# Output of a DFT surrogate

ML-r2SCAN run on Sc₄MnN₅ (#87) finished: energy of formation = -1.83 eV per atom
ML-HSE06 run on a-(Si₀.₅₆Ti₀.₄₄)O₂ (remark: a learned potential made the glass) finished: estimated gap with tail states = 4.55 eV
ML-r²SCAN+rVV10 run on a-Se-S-Ge (25 at.% S and 23 at.% Ge, balance Se) (remark: a learned potential made the glass) finished: Young's modulus = 12.4 GPa
ML-r2SCAN run on Sr₄BiAu₃O₁₂ (#6) finished: estimated band gap = 1.05 eV
ML-HSE06 + SOC run on interface of Ga₀.₉₃₇₅In₀.₀₆₂₅P with AlAs grown on InP(001) (remark: this method failed a lab check) finished: electron barrier from the first layer into the second = 0.21 eV
ML-r²SCANh run on SrTi₄O₉ (#59) (remark: without LO-TO splitting) finished: top optical phonon = 935 cm⁻¹
ML-r2SCAN run on Y₂Sr₅Si₄ (#69) finished: plasma frequency = 0.91 eV
ML-r2SCAN run on ZrTiW4 (F-43m) finished: plasma frequency = 4.60 eV
ML-r²SCAN+rVV10 run on Li₂Ag₄PbBr₈ (#12) finished: hole mass = 1.04 m_e
ML-HSE06 run on ZnTe (P63mc), (11-20) surface, from the bulk band edges finished: ionization potential = 5.58 eV
ML-r²SCAN+rVV10 with HSE06 band edges run on Bi₂Se₂S (#166), Sn substituting for Bi (remark: further charges may be stable) finished: transition level above valence band (0/-1) = 0.45 eV
ML-r²SCAN+rVV10 with HSE06 band edges run on orthorhombic FeSe₂(101) on top of rhombohedral KHoS₂(101̄4) (remark: 4f levels left out) finished: valence offset (film less substrate) = 0.72 eV